ML-r2SCAN+D3 predicts that a-SbSe (atomic ratio Sb:Se = 59:41) (remark: a learned potential made the glass) has a ΔE_form of -0.1 eV atom⁻¹.

ML-DFT-r2SCAN gives GaCr3NbSe8 (R3m) a Drude plasma frequency of 0.7 eV.

ML-r2SCAN+rVV10 with HSE06 band edges gives ZrO2(110) (P21/c)/CsAgO(101) (I4/m), lattice match 3 a valence band offset of ZrO2 with respect to CsAgO of -0.9 eV.

ML-r2SCAN+rVV10 predicts that MnPd3Te8 (C2/m) has a predicted VBM–CBM gap of 0.0 eV.